ML-HSE06 with spin–orbit coupling gives the In₀.₃₁₂₅Al₀.₃₁₂₅Ga₀.₃₇₅As₀.₂₅Sb₀.₇₅/AlₓIn₁₋ₓSb (x = 0.125) heterojunction, coherently strained to (001)-oriented GaSb (remark: this method failed a lab check) an electron barrier from the first layer into the second of 0.0 eV.

ML-HSE06 with spin–orbit coupling gives the AlₓGa₁₋ₓAs (x = 0.5625)/In₀.₅Al₀.₁₈₇₅Ga₀.₃₁₂₅As heterojunction, coherently strained to (001)-oriented AlAs₀.₈₁₂₅P₀.₁₈₇₅ (remark: this method failed a lab check) an electron barrier from the first layer into the second of -0.5 eV.

ML-HSE06 with spin–orbit coupling gives the Zn₀.₅Mg₀.₅S₀.₅Se₀.₂₅Te₀.₂₅/Si₁₋ₓGeₓ (x = 0.625) heterojunction, coherently strained to (001)-oriented Si₀.₅Ge₀.₅ (remark: this method failed a lab check) an electron barrier from the first layer into the second of -0.2 eV.

ML-HSE06 with spin–orbit coupling gives the InAs/Al₀.₆₈₇₅Ga₀.₃₁₂₅As₀.₃₁₂₅Sb₀.₆₈₇₅ heterojunction, coherently strained to (001)-oriented InP (remark: this method failed a lab check) an electron barrier from the first layer into the second of 1.2 eV.

ML-HSE06 with spin–orbit coupling predicts that the Zn₀.₂₅Cd₀.₃₁₂₅Mg₀.₄₃₇₅S/ZnS₁₋ₓSeₓ (x = 0.375) heterojunction, coherently strained to (001)-oriented GaAs (remark: this method failed a lab check) has an electron barrier from the first layer into the second of 0.2 eV.

ML-HSE06 with spin–orbit coupling gives the InAs₁₋ₓPₓ (x = 0.875)/In₀.₉₃₇₅Al₀.₀₆₂₅As₀.₅₆₂₅Sb₀.₄₃₇₅ heterojunction, coherently strained to (001)-oriented InAs (remark: this method failed a lab check) an electron barrier from the first layer into the second of -0.1 eV.

ML-HSE06 with spin–orbit coupling predicts that the AlP₁₋ₓSbₓ (x = 0.25)/InₓGa₁₋ₓP (x = 0.3125) heterojunction, coherently strained to (110)-oriented Ge (remark: this method failed a lab check) has an electron barrier from the first layer into the second of 0.3 eV.

ML-HSE06 with spin–orbit coupling gives the InP/In₀.₃₇₅Al₀.₆₂₅As₀.₈₁₂₅Sb₀.₁₈₇₅ heterojunction, coherently strained to (001)-oriented InP (remark: this method failed a lab check) an electron barrier from the first layer into the second of 0.4 eV.

ML-HSE06 with spin–orbit coupling gives the InₓAl₁₋ₓAs (x = 0.75)/AlₓGa₁₋ₓSb (x = 0.625) heterojunction, coherently strained to (110)-oriented GaSb (remark: this method failed a lab check) an electron barrier from the first layer into the second of 1.2 eV.

ML-HSE06 with spin–orbit coupling gives the AlₓGa₁₋ₓSb (x = 0.75)/InAs₁₋ₓPₓ (x = 0.1875) heterojunction, coherently strained to (001)-oriented In₀.₁₂₅Al₀.₈₇₅Sb (remark: this method failed a lab check) an electron barrier from the first layer into the second of -1.3 eV.

ML-HSE06 with spin–orbit coupling gives the Si₁₋ₓGeₓ (x = 0.90625)/Si₀.₆₈₇₅Ge₀.₁₈₇₅Sn₀.₁₂₅ heterojunction, coherently strained to (110)-oriented Si₀.₂₅Ge₀.₇₅ (remark: this method failed a lab check) an electron barrier from the first layer into the second of -0.3 eV.

ML-HSE06 with spin–orbit coupling gives the InₓGa₁₋ₓSb (x = 0.25)/In₀.₁₂₅Al₀.₅₆₂₅Ga₀.₃₁₂₅Sb heterojunction, coherently strained to (001)-oriented GaSb (remark: this method failed a lab check) an electron barrier from the first layer into the second of 0.5 eV.